Surrogate-model predictions

I-4 ZnAl2Se4(001) on Fd-3m MgAl2O4(100) was studied in ML-r²SCAN+rVV10, where its interface separation energy equals 1.7 J m-2.
TaB(001) (Cmcm) on Os(10-10) (P6$_3$/mmc) was studied in ML-r²SCAN+rVV10, where its interface separation energy equals 6.8 J m-2.
Within ML-r²SCAN+rVV10, Fm-3m Ni(111) on P213 CoSi(111) is found to have an interface separation energy of 4.1 J m-2.
YSi$_2$(101) (I4$_1$/amd) on CaP(10-10) (P-62m) was studied in ML-r²SCAN+rVV10 (remark: this method failed a lab check: work of separation), where its interface separation energy equals 1.8 J m-2.
Within ML-r²SCAN+rVV10, Pm-3m LaMg(110) on Fm-3m Pt(100) is found to have an interface separation energy of 4.8 J m-2.
Within ML-r²SCAN+rVV10, WC(10-10) (P-6m2) on Hf$_5$Te$_4$(110) (I4/m) is found to have an interface separation energy of 2.2 J m-2.
Within ML-r²SCAN+rVV10, SiSe$_2$(010) (Ibam) on SrCl$_2$(111) (Fm-3m) is found to have an interface separation energy of 0.2 J m-2.
Ta$_3$AlC$_2$(0001) (P6$_3$/mmc) on Ti$_2$InN(0001) (P6$_3$/mmc) was studied in ML-r²SCAN+rVV10, where its interface separation energy equals 5.9 J m-2.
Mo(111) (Im-3m) on Bi$_2$O$_2$Te(103) (I4/mmm) was studied in ML-r²SCAN+rVV10 (remark: this method failed a lab check: work of separation), where its interface separation energy equals 2.4 J m-2.
Within ML-r²SCAN+rVV10, YSi$_2$(103) (I4$_1$/amd) on TbMg(110) (Pm-3m) is found to have an interface separation energy of 1.9 J m-2.
Within ML-r²SCAN+rVV10, WC(10-10) (P-6m2) on NiSb(10-11) (P6$_3$/mmc) is found to have an interface separation energy of 3.3 J m-2.
Au(111) (Fm-3m) on K$_2$S(110) (Fm-3m) was studied in ML-r²SCAN+rVV10 (remark: this method failed a lab check: work of separation), where its interface separation energy equals 0.8 J m-2.
Within ML-r²SCAN+rVV10, WC(11-20) (P-6m2) on ThOTe(001) (P4/nmm) (remark: this method failed a lab check: work of separation) is found to have an interface separation energy of 1 J m-2.
Within ML-r²SCAN+rVV10, Cr(110) on InTaO4(010) (wolframite structure) (remark: this method failed a lab check: a work of adhesion's change between two substrates) is found to have a work of interfacial separation per unit area of 2.4 J m-2.
TiW(100) (Fd-3m) [bcc (100)] on LuNbO$_4$(110) (C2/c) was studied in ML-r²SCAN+rVV10 (remark: this method failed a lab check: work of separation), where its interface separation energy equals 1.8 J m-2.
Within ML-r²SCAN+rVV10, C2/m Ni3Sn4(100) on Fm-3m NbC(100) is found to have an interface separation energy of 2.6 J m-2.
Within ML-r²SCAN+rVV10, Mo$_2$C(101) (Pbcn) on InSe(0001) (P-6m2) (remark: this method failed a lab check: work of separation) is found to have an interface separation energy of 1.5 J m-2.
ZrGe$_2$(021) (Cmcm) on ZrRh$_3$(110) (Pm-3m) was studied in ML-r²SCAN+rVV10, where its interface separation energy equals 3.8 J m-2.
Within ML-r²SCAN+rVV10, Ta(110) on Si-ended Ti3SiC2(0001) (312 MAX structure) (remark: this method has passed no lab check, and failed one on pairs that react) is found to have a work of interfacial separation per unit area of 5 J m-2.
Within ML-r²SCAN+rVV10, Nb$_2$B$_3$(010) (Cmcm) on Zr$_5$Ge$_3$(10-10) (P6$_3$/mcm) is found to have an interface separation energy of 4 J m-2.
Within ML-r²SCAN+rVV10, V$_3$Si(100) (Pm-3n) on Au(111) (Fm-3m) is found to have an interface separation energy of 3.1 J m-2.
MoP(0001) (P-6m2) on YGa$_2$(10-11) (P6/mmm) was studied in ML-r²SCAN+rVV10, where its interface separation energy equals 3.6 J m-2.
R-3m Y2C(0001) on Pbam Y4C5(100) was studied in ML-r²SCAN+rVV10, where its interface separation energy equals 1.4 J m-2.
I4/mcm TlInTe2(110) on Fm-3m SrF2(110) was studied in ML-r²SCAN+rVV10, where its interface separation energy equals 0.4 J m-2.
Within ML-r²SCAN+rVV10, Cmcm Ca3VN3(100) on I-42d CuBS2(101) is found to have an interface separation energy of 1.4 J m-2.
V$_2$AlC(10-10) (P6$_3$/mmc) on NdGa$_2$(10-12) (P6/mmm) was studied in ML-r²SCAN+rVV10, where its interface separation energy equals 2.1 J m-2.
Zn(0001) (P6$_3$/mmc) on TaB$_2$(10-12) (P6/mmm) was studied in ML-r²SCAN+rVV10, where its interface separation energy equals 2.8 J m-2.
Within ML-r²SCAN+rVV10, Gd$_2$Ti$_2$O$_7$(110) (Fd-3m) on GdAlO$_3$(100) (Pnma) is found to have an interface separation energy of 1.3 J m-2.
Im-3m W(110) on Cmcm SrSn(111) was studied in ML-r²SCAN+rVV10, where its interface separation energy equals 2.4 J m-2.
Within ML-r²SCAN+rVV10, P42/mnm MoO2(001) on I-42d SiO2(001) (remark: this method failed a lab check: work of separation) is found to have an interface separation energy of 3.5 J m-2.
SrMg(110) (Pm-3m) on MgB$_2$(10-10) (P6/mmm) was studied in ML-r²SCAN+rVV10, where its interface separation energy equals 2.8 J m-2.
Within ML-r²SCAN+rVV10, Sc$_5$Ge$_3$(10-10) (P6$_3$/mcm) on PtSn(10-10) (P6$_3$/mmc) is found to have an interface separation energy of 2.5 J m-2.